At the ML model of a dielectric-dependent hybrid+SOC level, the β-Al1.25In0.25Ga0.5O3/β-Al0.75In0.25GaO3 interface on β-Al0.5Ga1.5O3(001) (remark: this method failed a lab check) shows a CBO (β-Al0.75In0.25GaO3 relative to β-Al1.25In0.25Ga0.5O3) of -0.23 eV.